Read every value below as a machine-learned estimate of what the stated method would give, not as a calculation or measurement. Some random noise has been added.

Using ML-predicted HSE06, we find that the binding energy (cost of moving the two defects far apart, all species neutral) for a defect pair in ZnO with Sr occupying one Zn site next to Mn at an interstitial site is 1.0 eV.
Method: ML-predicted HSE06; property: association energy (energy released on pairing, with all species neutral); structure: the 1NN complex of an extra O atom between lattice sites with Pd on the B sublattice in cubic BN; value: about 1.3 eV.
Result for the first-neighbour pair formed by one Br atom in place of a host Te atom and the Ag_Cd substitutional defect in CdTe (remark: all defects neutral), ML-predicted HSE06 level, pairwise binding energy: 1.69 eV.
The neutral-state binding energy that ML-predicted HSE06 assigns to the Y_Sc substitutional defect next to interstitial Zr in bixbyite Sc2O3 is 0.79 eV.
Note on InGaZnO4 (P2/m) with a single Li interstitial sitting right next to substitutional Br on the O site: binding energy (drop in energy from two distant neutral defects to one neutral pair) with ML-predicted HSE06 is -0.64 eV.
We report the ML-predicted HSE06 pair stabilization energy (energy saved by combining two neutral defects into a neutral complex) for a complex of the Sb_Al substitutional defect and an empty N lattice site at nearest-neighbour separation in wurtzite AlN as about 2.8 eV.
The value we adopt for the ML-predicted HSE06 defect-pair binding energy (all species neutral, positive for attraction) of an interstitial Al atom adjacent to the Re_Si substitutional defect in α-quartz SiO2 is 5.9 eV.
Within the ML-predicted HSE06 approximation, the neutral-pair binding energy (positive when the pair is more stable than its separate neutral parts) for the Sn-on-B substitution next to a vacancy left by a missing N atom in bulk hexagonal BN takes the value 5.3 eV.
Note on an interstitial Zr atom and a single Ba atom replacing Ca in adjacent positions in the fluorite CaF2 lattice: pair binding energy (neutral charge states, negative if unbound) with ML-predicted HSE06 is 1.3 eV.
